Surrogate-model predictions for materials that may not exist

We ran ML-HSE06 on WMoO3S [P-6m2] and found that its estimated bandgap energy is 1.46 eV.
We ran ML-r2SCAN with HSE06 band edges on Ni3B on AlGaAs2(001) (remark: this method failed a lab check) and found that its n-type SBH is 0.94 eV.
When amorphous Al0.82Ta0.18O1.68 is calculated with ML-r2SCAN+rVV10 (remark: a learned potential made the glass), the E_form is -3.18 eV/atom.
When Zr39Ti6Bi4Pd2 [P-1] is calculated with ML-r²SCAN, the incompressibility is 97 GPa.
When cubic GaP(110) with a trigonal Sb2Te(0001) overlayer, fit 3 is calculated with ML-r2SCAN+rVV10 (remark: this method failed a lab check), the interface separation energy is 0.39 J/m2.
We ran ML-r2SCAN+rVV10 on amorphous Zr0.45Si0.42Y0.13O1.935 (remark: a learned potential made the glass) and found that its elastic modulus (E) is 99 GPa.
When amorphous Ga8Ge8Te84 is calculated with ML-r2SCAN+rVV10 (remark: a learned potential made the glass), the E_form is 0.02 eV/atom.
When P21/c Co2Al9(001) on Fdd2 Au2O3(110) is calculated with ML-r2SCAN+rVV10 with HSE06 band edges (remark: this method failed a lab check), the n-type SBH is 1.01 eV.
We ran ML-r2SCAN+U on WTeO4·H2O [C2/c] (remark: without LO-TO splitting) and found that its ω_max(Γ) is 3394 1/cm.
We ran ML-r2SCAN+rVV10 on a (102) slab of RbAgBeBr4 [P21/m] (from the bulk band edges) and found that its ionization energy is 6.37 eV.
We ran ML-HSE06 + SOC on CdS0.0625Se0.625Te0.3125/GaAs0.3125Sb0.6875 on InP(001) (remark: this method failed a lab check) and found that its CBO (GaAs0.3125Sb0.6875 relative to CdS0.0625Se0.625Te0.3125) is 0.47 eV.
We ran ML-r2SCANh on SrZn2Hf2S7 [Cmc21] and found that its ΔEf is -1.64 eV/atom.
We ran ML-r2SCAN and r2SCAN+rVV10 on CaSnOSe [Pnma] and found that its static dielectric constant ε0 is 18.3.
When a (100) slab of CePd2GaSi [P4/nmm] is calculated with ML-r²SCAN, the electron work function is 3.95 eV.
We ran ML-r²SCAN on a (10-10) slab of AgPbSbTe3 [P3m1] and found that its ionization energy is 4.86 eV.
We ran ML-r²SCAN on CoSnGe [Pmc21] and found that its incompressibility is 110 GPa.